These calculated values have been blurred a little, so none is exact

crystal, case, functional, diffusion barrier (along [1 0 0]) [eV]
HfO2, "interstitial Zr atoms in charge state +4, monoclinic", approximate r2SCAN, 2.11